Surrogate-model predictions for possibly hypothetical materials (not calculations):

compound, space group, system, method, remark, result
Bi, R-3m, dilute Au solute, ML-r²SCAN+rVV10, -, solution enthalpy referenced to the pure solute element 0.82 eV
Zn3TeO6, R3, "neutral Zn vacancy, Zn-rich", ML-r²SCAN+U, -, defect formation energy 6.29 eV
La2Zr2N3, "C2/m, #12", "neutral missing N atom, N-rich limit", ML-r²SCAN, -, defect formation energy 4.18 eV
amorphous Si75Al25 oxynitride with 19% N, -, -, ML-r²SCAN, a learned potential made the glass, estimated E_gap (incl. tail states) 4.01 eV
Bi3GaO6, "Cmc2_1, #36", -, ML-r²SCAN, without LO-TO splitting, highest Γ-point phonon frequency 654 cm-1
bilayer FeSb2Te4, -, -, ML-r²SCAN+rVV10, this method failed a lab check, work of separation W_sep 0.331 J/m^2
"β-Al0.25Ga1.75O3/β-Al0.75In0.5Ga0.75O3, (001) orientation, at the in-plane lattice constant of β-Al0.75Ga1.25O3", -, -, an ML model of a dielectric-dependent hybrid with spin–orbit coupling, this method failed a lab check, valence band offset (β-Al0.25Ga1.75O3 relative to β-Al0.75In0.5Ga0.75O3) -0.20 eV
TiZr2Mg, I-4, (110) surface, ML-RPBE, -, CO adsorption energy (RPBE) -2.68 eV
Hf3Ni2IrGa3, "P-62m, #189", -, ML-r²SCAN, -, plasma energy ħω_p 3.18 eV
Rb2Te, P63/mmc, -, ML-r²SCAN and r²SCAN+rVV10, -, static relative permittivity 8.3
a-La0.66B0.34O0.83N0.447, -, -, ML-r²SCAN with HSE06's shift, a learned potential made the glass; this method failed a lab check, estimated Tauc optical gap 3.52 eV
As3Te2, "R-3m, #166", (01-12) surface, ML-r²SCAN+rVV10, -, γ_surf 0.31 J/m^2
Sr6Ir2Ag, P-31m, -, ML-r²SCAN, -, estimated energy band gap 0.00 eV
Al10AgB7Te2P16, "P2_1, #4", "Al_B + B_Al antisite pair, charge: 0", ML-r²SCAN, -, swap energy ΔE_swap for two nearby atoms 0.69 eV
Y4C2TeS, "P-6m2, #187", -, ML-r²SCAN, -, plasma energy ħω_p 1.53 eV
NaZr4S8, "R-3m, #166", "neutral missing Zr atom, Zr-rich limit", ML-r²SCAN, -, defect formation energy 5.29 eV
Cu2NiSiO4, "P2/m, #10", -, ML-r²SCAN, -, enthalpy of formation -1.58 eV per atom
LaTi3N4, "C2/m, #12", "neutral missing N atom, N-rich limit", ML-r²SCAN, -, defect formation energy 3.01 eV
Sc2SiO5, C2/c, (100) surface, ML-r²SCAN+rVV10, -, IP 6.76 eV
P4/mmm FeNi(001) on P-3m1 MgI2(0001), -, -, ML-r²SCAN+rVV10 with HSE06 band edges, this method failed a lab check, electron injection barrier 0.89 eV
Re3RuNi2, "P-6m2, #187", -, ML-r²SCAN, -, G-modulus 146 GPa
C8H8I2, "P2_1/c, #14", missing H atom, ML-HSE, further charges may be stable, E(+/0) - E_VBM 1.04 eV
potassium hexafluoroarsenate, "C2/m, #12", -, ML-r²SCAN+rVV10, -, enthalpy of formation -2.64 eV per atom
Co(0001)–single-layer ZrSe2 interface, -, -, ML-r²SCAN+rVV10 with HSE06 band edges, this method failed a lab check, electron injection barrier 0.27 eV
RuB2 on AlN(10-10), -, -, ML-r²SCAN with HSE06 band edges, this method failed a lab check, electron injection barrier 2.25 eV
In3GaP4, P-43m, Mg on In's site, ML-r²SCAN with HSE06 band edges, further charges may be stable, E(0/-) - E_VBM 0.05 eV
Cs2NpGaSe4, "P2/m, #10", -, ML-r²SCAN+rVV10, -, effective hole mass 1.14 m₀
Al3AsTe3, "R3m, #160", (11-20) surface, ML-r²SCAN+rVV10, -, IP 5.41 eV
Hf2MoC3, "Pnma, #62", (102) surface, ML-r²SCAN, -, work function 3.48 eV
ScTiAl6, "Fm-3m, #225", -, ML-r²SCAN, -, bulk modulus B_0 102 GPa
amorphous 71.8SnO2-16.7Al2O3-11.5In2O3 (mol%), -, -, ML-r²SCAN+rVV10, a learned potential made the glass, elastic modulus 134 GPa
Zr4ZnGa, "P4/mcc, #124", (112) surface, ML-r²SCAN, -, γ_surf 1.83 J/m^2